Neural-network predictions for materials that may not exist (not simulated directly)

La4Mn2Ge3Se9O6 in Cm was studied in ML-r2SCAN, where its electron DOS effective mass equals 4.0 mₑ.

KUSbS4 in P-421c was studied in ML-r²SCAN+rVV10, where its electron DOS effective mass equals 7.8 mₑ.

C10H11Br3O3 in P-1 was studied in ML-r²SCAN+rVV10, where its electron DOS effective mass equals 6.8 mₑ.

Within ML-r²SCAN+rVV10, CsK6Tl4Sn2Br17 in C2221 is found to have an electron DOS effective mass of 1.91 mₑ.

RaHg2F8 in I422 was studied in ML-r2SCAN, where its electron DOS effective mass equals 22.7 mₑ.

SrAu2F8 in I422 was studied in ML-r2SCAN, where its electron DOS effective mass equals 5.3 mₑ.

KMnCoF5 in Imma was studied in ML-r2SCAN, where its electron DOS effective mass equals 9.8 mₑ.

Within ML-r²SCAN+U+rVV10, Cs5Mo2WI15 in Pmmm is found to have an electron DOS effective mass of 3.4 mₑ.

Within ML-r2SCAN, Pm32PN31 in Cm is found to have an electron DOS effective mass of 0.61 mₑ.

C14H12Ga3N2O12 in P-1 was studied in ML-r²SCAN+rVV10, where its electron DOS effective mass equals 10.9 mₑ.

Within ML-r2SCAN, Ca2GaNbO6 in Cm is found to have an electron DOS effective mass of 3.1 mₑ.

Nb5O9 in P1 was studied in ML-r²SCAN+U, where its electron DOS effective mass equals 3.7 mₑ.